{"formula": "AgHgRhF6", "sg": "P-31c", "case": "(0001) surface, from the bulk band edges", "xc": "ML-r²SCAN", "IP [eV]": 6.3}
{"formula": "molybdenum disulphide", "sg": "P63/mmc, no. 194", "case": "substitutional Zn impurity at the Mo site", "xc": "ML-r2SCAN+rVV10 with HSE06 band edges", "remark": "further charges may be stable", "donor level (1+/0) above E_v [eV]": 0.0}
{"formula": "In0.875Ga0.125As/GaAs0.5625Sb0.4375 on GaSb(001)", "xc": "ML-HSE06 with spin–orbit coupling", "remark": "this method failed a lab check", "conduction band offset of GaAs0.5625Sb0.4375 with respect to In0.875Ga0.125As [eV]": 0.4}
{"formula": "Be4Zr3Mg8N12", "sg": "P4/nbm, no. 125", "xc": "ML-r²SCAN", "CBM effective mass [m_e]": 0.5}